Surrogate-model predictions

{"formula": "ε-GaSe (0001)/cubic Rb2O (111) stack", "xc": "ML-r2SCAN+rVV10", "work of separation per unit area [J/m2]": 0.3}
{"formula": "C2/m CuAl(001) on P-3m1 La2O2Se(0001)", "xc": "ML-r2SCAN+rVV10", "remark": "this method failed a lab check: work of separation", "work of separation per unit area [J/m2]": 1.28}
{"formula": "P-43m Cu3TaSe4(100) on Fd-3m Co3O4(100)", "xc": "ML-r2SCAN+rVV10", "work of separation per unit area [J/m2]": 1.37}
{"formula": "C2/c CaAl4O7(100) on I41/amd TaBO4(110)", "xc": "ML-r2SCAN+rVV10", "work of separation per unit area [J/m2]": 1.28}
{"formula": "orthorhombic CuTe (001)/body-centered cubic Na (110) stack", "xc": "ML-r2SCAN+rVV10", "work of separation per unit area [J/m2]": 0.88}
{"formula": "hexagonal Ti2AlC (0001)/orthorhombic Cu2CdGeS4 (010) stack", "xc": "ML-r2SCAN+rVV10", "remark": "this method failed a lab check: work of separation", "work of separation per unit area [J/m2]": 3.09}
{"formula": "tetragonal TaRu (101)/GaSe (0001) (P63/mmc) stack", "xc": "ML-r2SCAN+rVV10", "remark": "this method failed a lab check: work of separation", "work of separation per unit area [J/m2]": 0.9}
{"formula": "wurtzite-derived Mg2PN3 (100)/B1 LiH (100) stack", "xc": "ML-r2SCAN+rVV10", "work of separation per unit area [J/m2]": 0.6}
{"formula": "tetragonal Ni2B (101)/tetragonal CuAl2 (211) stack", "xc": "ML-r2SCAN+rVV10", "work of separation per unit area [J/m2]": 3.87}
{"formula": "Cu(001) on O-ended PtCoO2(0001) (delafossite structure)", "xc": "ML-r2SCAN+rVV10", "remark": "this method has passed no lab check, and failed one on pairs that react", "interface separation energy [J/m2]": 3.36}
{"formula": "Pm-3m VRh3(110) on I4/mmm TiH2(112)", "xc": "ML-r2SCAN+rVV10", "work of separation per unit area [J/m2]": 3.39}
{"formula": "orthorhombic TiGe2 (111)/face-centered cubic Au (111) stack", "xc": "ML-r2SCAN+rVV10", "work of separation per unit area [J/m2]": 1.87}
{"formula": "B2 NdCd (100)/rutile-type RuO2 (101) stack", "xc": "ML-r2SCAN+rVV10", "work of separation per unit area [J/m2]": 4.91}
{"formula": "tetragonal Zr3Si (110)/monoclinic Pd5B2 (100) stack", "xc": "ML-r2SCAN+rVV10", "work of separation per unit area [J/m2]": 4.16}
{"formula": "Pna21 CdP2(100) on Fm-3m SrS(100)", "xc": "ML-r2SCAN+rVV10", "work of separation per unit area [J/m2]": 0.47}
{"formula": "orthorhombic perovskite SrNbO3 (101)/tetragonal ZrAl3 (001) stack", "xc": "ML-r2SCAN+rVV10", "work of separation per unit area [J/m2]": 2.51}